Task: estimate the ML-r2SCAN result for amorphous Al18.4Si12La7.1O62.4 (remark: a learned potential made the glass).
Answer: energy of formation (E_form) -3.20 eV atom⁻¹

Q: What does ML-r2SCAN give for amorphous Sc83Pt17 oxide (remark: a learned potential made the glass)?
A: The energy of formation (E_form) is -3.07 eV atom⁻¹.

Task: estimate the ML-r2SCAN+D3 result for amorphous GaGeS (atomic ratio Ga:Ge:S = 14:34:52) (remark: a learned potential made the glass).
Answer: energy of formation (E_form) -0.35 eV atom⁻¹

Task: estimate the ML-r2SCAN result for amorphous Si–Al–Y–O–N (22.9 at.% Si, 12.6 at.% Al, 3.9 at.% Y, 40.6 at.% O and 20 at.% N) (remark: a learned potential made the glass).
Answer: energy of formation (E_form) -2.38 eV atom⁻¹

Q: What does ML-r2SCAN give for amorphous Si20.3Mg19.5O60.2 (remark: a learned potential made the glass)?
A: The energy of formation (E_form) is -2.93 eV atom⁻¹.

Task: estimate the ML-r2SCAN result for amorphous Si–Al–Ti–Sc–O–N (29.3 at.% Si, 3.3 at.% Al, 2.2 at.% Ti, 1.8 at.% Sc, 48.8 at.% O and 14.6 at.% N) (remark: a learned potential made the glass).
Answer: energy of formation (E_form) -2.48 eV atom⁻¹

Q: What does ML-r2SCAN give for amorphous Si–Y–O–N (25.2 at.% Si, 14.2 at.% Y, 38.2 at.% O and 22.4 at.% N) (remark: a learned potential made the glass)?
A: The energy of formation (E_form) is -2.50 eV atom⁻¹.

Task: estimate the ML-r2SCAN result for amorphous Al76La11Mn8Si5 oxide (remark: a learned potential made the glass).
Answer: energy of formation (E_form) -3.11 eV atom⁻¹

Task: estimate the ML-r2SCAN+D3 result for amorphous GeAsSbTe (atomic ratio Ge:As:Sb:Te = 13:9:17:61) (remark: a learned potential made the glass).
Answer: energy of formation (E_form) 0.04 eV atom⁻¹

Q: What does ML-r2SCAN give for amorphous Al60As40 oxynitride with 10% N (remark: a learned potential made the glass)?
A: The energy of formation (E_form) is -2.49 eV atom⁻¹.

Task: estimate the ML-r2SCAN result for amorphous Si29.9Sc4.1O66 (remark: a learned potential made the glass).
Answer: energy of formation (E_form) -2.99 eV atom⁻¹

Task: estimate the ML-r2SCAN result for amorphous Sr22.2Ga11.5Si9O57.4 (remark: a learned potential made the glass).
Answer: energy of formation (E_form) -2.95 eV atom⁻¹

Q: What does ML-r2SCAN give for amorphous Si72Ta20Al8 oxide (remark: a learned potential made the glass)?
A: The energy of formation (E_form) is -2.93 eV atom⁻¹.

Q: What does ML-r2SCAN give for amorphous Si71Mg17Y12 oxide (remark: a learned potential made the glass)?
A: The energy of formation (E_form) is -3.02 eV atom⁻¹.

Q: What does ML-r2SCAN give for amorphous Si–Sr–O–N (23.1 at.% Si, 20.5 at.% Sr, 35.5 at.% O and 20.9 at.% N) (remark: a learned potential made the glass)?
A: The energy of formation (E_form) is -2.41 eV atom⁻¹.

Task: estimate the ML-r2SCAN+D3 result for amorphous GeTeSeS (atomic ratio Ge:Te:Se:S = 36:23:15:26) (remark: a learned potential made the glass).
Answer: energy of formation (E_form) -0.12 eV atom⁻¹

Q: What does ML-r2SCAN+D3 give for amorphous Si36S47Se17 (remark: a learned potential made the glass)?
A: The energy of formation (E_form) is -0.54 eV atom⁻¹.

Q: What does ML-r2SCAN give for amorphous Si18.8La10.9Al4Y2.5O63.8 (remark: a learned potential made the glass)?
A: The energy of formation (E_form) is -3.27 eV atom⁻¹.

Task: estimate the ML-r2SCAN+D3 result for amorphous SiTe (atomic ratio Si:Te = 22:78) (remark: a learned potential made the glass).
Answer: energy of formation (E_form) 0.05 eV atom⁻¹

Task: estimate the ML-r2SCAN result for amorphous S54Ta35Y11 oxide (remark: a learned potential made the glass).
Answer: energy of formation (E_form) -2.58 eV atom⁻¹

Q: What does ML-r2SCAN give for amorphous Si60Er23Ta17 oxide (remark: a learned potential made the glass)?
A: The energy of formation (E_form) is -3.03 eV atom⁻¹.

Q: What does ML-r2SCAN give for amorphous Y–Si–Al–O–N (20.9 at.% Y, 16.6 at.% Si, 2 at.% Al, 46.6 at.% O and 13.9 at.% N) (remark: a learned potential made the glass)?
A: The energy of formation (E_form) is -2.95 eV atom⁻¹.

Q: What does ML-r2SCAN give for amorphous Si–Ta–O–N (25.9 at.% Si, 9.1 at.% Ta, 46.2 at.% O and 18.9 at.% N) (remark: a learned potential made the glass)?
A: The energy of formation (E_form) is -2.27 eV atom⁻¹.

Q: What does ML-r2SCAN+D3 give for amorphous Ge29Ga6Si8S38Te19 (remark: a learned potential made the glass)?
A: The energy of formation (E_form) is -0.26 eV atom⁻¹.

Q: What does ML-r2SCAN give for amorphous Si31.7Mg2.4O65.9 (remark: a learned potential made the glass)?
A: The energy of formation (E_form) is -2.91 eV atom⁻¹.

Task: estimate the ML-r2SCAN result for amorphous Si24.4Ta7.7O67.9 (remark: a learned potential made the glass).
Answer: energy of formation (E_form) -2.93 eV atom⁻¹

Task: estimate the ML-r2SCAN result for amorphous Si–Al–Sc–O–N (24.2 at.% Si, 12.1 at.% Al, 1.5 at.% Sc, 48.5 at.% O and 13.7 at.% N) (remark: a learned potential made the glass).
Answer: energy of formation (E_form) -2.53 eV atom⁻¹

Q: What does ML-r2SCAN give for amorphous Ga33.6La6.4O60 (remark: a learned potential made the glass)?
A: The energy of formation (E_form) is -2.48 eV atom⁻¹.

Task: estimate the ML-r2SCAN result for amorphous Al18.8Mg14.2Ti5Ga3.8O58.2 (remark: a learned potential made the glass).
Answer: energy of formation (E_form) -2.98 eV atom⁻¹

Q: What does ML-r2SCAN give for amorphous Si–La–Sr–O–N (29.2 at.% Si, 8.2 at.% La, 1.6 at.% Sr, 39.1 at.% O and 22 at.% N) (remark: a learned potential made the glass)?
A: The energy of formation (E_form) is -2.38 eV atom⁻¹.

Q: What does ML-r2SCAN+D3 give for amorphous SiAsS (atomic ratio Si:As:S = 30:12:58) (remark: a learned potential made the glass)?
A: The energy of formation (E_form) is -0.49 eV atom⁻¹.

Q: What does ML-r2SCAN give for amorphous La22Ta12.9O65.2 (remark: a learned potential made the glass)?
A: The energy of formation (E_form) is -3.34 eV atom⁻¹.